These calculated values have been blurred a little, so none is exact

Calculations on a vacancy of Hf next to interstitial H in polar orthorhombic HfO2 with approximate HSE06 (remark: v_Hf–H_i(-5) may not be converged) yield a thermodynamic charge transition level (-3/-5) from the valence band of 5.28 eV.